These calculated values have been blurred a little, so none is exact

## InGaZnO4 [P2/m], empty Ga lattice site immediately neighbouring one Li atom in place of a host Zn atom, an ordered alloy
approximate HSE06 results
remark: the host may rearrange around Li_Zn–v_Ga(-1); Li_Zn–v_Ga can rearrange into a lower defect; the host may rearrange around v_Ga(0); v_Ga can rearrange into a lower defect
charge-conserving binding energy for Li_Zn(-1) + v_Ga(0) → Li_Zn–v_Ga(-1): 0.66 eV